* Au10Pd12Cu5Zn3 in P4/mmm: ML-r²SCAN K/G 4.08
* W6H in P-31m: ML-r²SCAN K/G 2.12
* IrCoMn in P6_3/mmc: ML-r²SCAN K/G 1.85
* Mg2OTe in P4/nmm: ML-r2SCAN+rVV10 K/G 2.31
* Al8Y6Si16As3 in Pm: ML-r²SCAN K/G 1.65
* TiB2 in P6/mmm: ML-r²SCAN K/G 1.004
* Ti3InPt4Sr2 in P-4m2: ML-r²SCAN K/G 3.85
* LaZrPO6 in P312: ML-r²SCAN K/G 2.56
* AuCo7In2Zn2La6 in P4/nmm: ML-r²SCAN K/G 2.75
* Zn3CuIr2 in Cmmm: ML-r²SCAN K/G 2.45
* PdMoSnGaZr4 in P4/mmm: ML-r²SCAN K/G 3.74
* Cu6Co4Fe2Hf in Pnma: ML-r²SCAN K/G 2.48
* CoNi2Al4 in R-3m: ML-r²SCAN K/G 1.45
* Mo6La4O19 in I23: ML-r²SCAN K/G 2.12
* YPd5As2 in Immm: ML-r²SCAN K/G 4.51
* CeGa2SbPt7 in P-3m1: ML-r²SCAN K/G 3.23
* Ni2W3O10 in C2221: ML-r2SCAN+U K/G 2.15
* AuMo4V5 in P4/mmm: ML-r²SCAN K/G 3.20
* CHKN4Se in P2_1/c: ML-r2SCAN+rVV10 K/G 2.25
* P10H20O2Li in P-1: ML-r2SCAN+rVV10 K/G 2.05
* C32H30Cu2Cl6O6 in P-1: ML-r2SCAN+rVV10 K/G 2.26
* CuCa4BaGe4 in P-3m1: ML-r²SCAN K/G 1.62
* AlTl2CuY4 in R-3m: ML-r²SCAN K/G 2.24
* Sr2CaAg in Pnma: ML-r²SCAN K/G 2.40